Surrogate-model predictions

Ti5Si3(0001) (P63/mcm)/GaSe(0001) (P63/mmc) | surrogate r²SCAN+rVV10 (remark: this method failed a lab check: work of separation) | work of separation 0.85 J/m²
Pnma PdGe(101) on I-42m V3S(110) | surrogate r²SCAN+rVV10 | work of separation 2.74 J/m²
R-3c Ti2O3(11-20) on Pm-3m RuAl(100) | surrogate r²SCAN+rVV10 | work of separation 3.59 J/m²
P41212 Ti5Si4(101) on P213 RuSi(110) | surrogate r²SCAN+rVV10 (remark: this method failed a lab check: work of separation) | work of separation 4.01 J/m²
Mo2B(001) (I4/mcm)/NdScO3(001) (Pnma) | surrogate r²SCAN+rVV10 (remark: this method failed a lab check: work of separation) | work of separation 2.3 J/m²
Ti(0001) (P63/mmc)/MgWO4(010) (P2/c) | surrogate r²SCAN+rVV10 (remark: this method failed a lab check: work of separation) | work of separation 2.93 J/m²
TaN(100) (Fm-3m)/RbF(100) (Fm-3m) | surrogate r²SCAN+rVV10 (remark: this method failed a lab check: work of separation) | work of separation 0.51 J/m²
P-3m1 Ag2F(10-10) on P4/mmm CoPt(100) | surrogate r²SCAN+rVV10 | work of separation 2.17 J/m²